Surrogate-model predictions

surrogate HSE06 hybrid DFT predicts that antimony incorporated on the aluminum sublattice next to boron incorporated on the aluminum sublattice in wurtzite aluminium nitride (space group P63mc) has a pairing energy ((B_{Al}–Sb_{Al})^+2 from B_{Al}^0 + Sb_{Al}^+2, isolated defects minus complex) of 0.33 eV.
ML-estimated HSE06 hybrid DFT predicts that interstitial Na next to interstitial O in diamond-cubic Ge (space group Fd-3m) has a pairing energy ((Na_{i}–O_{i})^+1 from Na_{i}^+1 + O_{i}^0, isolated defects minus complex) of 0.37 eV.
ML-predicted r2SCAN meta-GGA gives molybdenum diffusing interstitially in zinc-blende aluminium arsenide (+2 charge state) a migration barrier of 1.32 eV.
estimated HSE06 hybrid DFT gives Al on Si's site next to F on N's site in Si2N2O (space group Cmc21) (remark: shallow levels aren't counted) a charge-state transition level (-3/-1) referenced to the VBM of 6.08 eV.
estimated r2SCAN meta-GGA gives Ga migration by the vacancy mechanism in Ta (space group Im-3m) (bcc, on Ta's site, paired with a vacancy of Ta) a migration barrier of 0.99 eV.
surrogate HSE06 hybrid DFT predicts that Ca on Hf's site next to F on O's site in HfO2 (space group Pca21) has a pairing energy ((Ca_{Hf}–F_{O})^-1 from Ca_{Hf}^-2 + F_{O}^+1, isolated defects minus complex) of 0.85 eV.
ML-estimated HSE06 hybrid DFT gives manganese incorporated on the yttrium sublattice next to iron incorporated on the yttrium sublattice in cubic yttrium sesquioxide (space group Ia-3) a pairing energy (neutral pair from neutral constituents, isolated defects minus complex) of 0.4 eV.
estimated HSE06 hybrid DFT predicts that zinc incorporated on the titanium sublattice next to tellurium incorporated on the oxygen sublattice in anatase (titanium(IV) oxide) (remark: shallow levels aren't counted) has a charge-state transition level (+2/+4) referenced to the VBM of 1.72 eV.
ML-HSE06 hybrid DFT gives silicon incorporated on the zirconium sublattice next to beryllium incorporated on the hafnium sublattice in hafnium zirconate (space group Pc) (ordered alloy) a pairing energy ((Be_{Hf}–Si_{Zr})^-2 from Be_{Hf}^-2 + Si_{Zr}^0, isolated defects minus complex) of 0.64 eV.
ML-estimated HSE06 hybrid DFT predicts that hydrogen in an interstitial position next to tin incorporated on the silicon sublattice in 4H-carborundum (remark: shallow levels aren't counted) has a charge-state transition level (-1/+1) referenced to the VBM of 1.81 eV.
ML-estimated HSE06 hybrid DFT predicts that potassium in an interstitial position next to carbon incorporated on the silicon sublattice in beta-trisilicon tetranitride has a pairing energy ((C_{Si}–K_{i})^0 from C_{Si}^-1 + K_{i}^+1, isolated defects minus complex) of 1.94 eV.
ML-estimated HSE06 hybrid DFT predicts that lithium in an interstitial position next to fluorine incorporated on the oxygen sublattice in zincite (zinc monoxide) has a pairing energy (neutral pair from neutral constituents, isolated defects minus complex) of -0.54 eV.